Estimates, from a fitted model

# ML-estimated volume per atom [Å³]; ML-estimated ΔH_f [eV/atom]; ML-estimated highest phonon frequency ω_max [cm⁻¹]; ML-estimated volume modulus [GPa]
Cs3ReC4N4O2, 22.9 -0.60 2302 16
Y2VCoO6 [No. 62], 11.31 -3.02 682 170
Rb2Li2Eu4Sb2O13, 14.01 -2.68 722 90
cesium hexachlorotechnetate(IV), 29.8 -1.67 351 13
NaH4C3SeO5 [No. 2], 11.03 -0.90 2877 20
Rb2IrW2O9, 15.61 -1.99 983 58
CeFe5ClO11, 12.15 -1.89 808 140
Li2Ce5Sb7, 28.5 -1.10 250 59
CuSTe, 20.4 -0.15 311 64
BBrC2F3H2N, 13.59 -1.12 3179 10
Na2Mn3V2CS11, 20.9 -0.87 770 34
Mn5Rb8Mo3N16, 17.38 -0.45 1042 53
ErAgAs2, 19.93 -0.78 202 90
K3SmO4F3, 16.74 -2.47 765 38
Pr2Sb3Pt3, 22.6 -1.05 181 110
Fe0.6Cu0.4Cr2S4, 17.35 -0.81 391 90
CaSiMo, 20.3 -0.40 371 80
AsP2S3F15, 16.25 -2.10 1043 9
AgAsH4C2O6 [No. 13], 10.86 -0.93 2807 25
VAgS2, 17.02 -0.76 392 80
NaNbMoO6, 12.93 -2.38 982 73
BaMgPF0.6H0.4, 21.7 -1.68 693 47
SnAsSe, 24.9 -0.26 237 35
Mn3As2H8C6O10, 11.72 -0.93 2906 30
ZnC0.9Ge0.1ON5H3, 10.56 -0.13 3607 22
Ti9SiCu4 [No. 194], 15.27 -0.25 364 130
SrKAl2F9 [No. 14], 13.20 -3.89 685 55
Na2FeTe6As2 [P21/c], 29.7 -0.36 246 22
Ba3Li4Mo4 [No. 71], 26.6 0.19 388 26
EuZn2, 23.0 -0.34 173 43
molybdenum dinitride, 9.72 -0.25 962 330
KSr14Nb3As6O13, 21.1 -2.45 647 61